Surrogate-model predictions

According to ML-estimated r2SCAN+rVV10, hexagonal GaN(0001)B on top of cubic Li2Te(111) has a W_sep of 1.4 J/m2.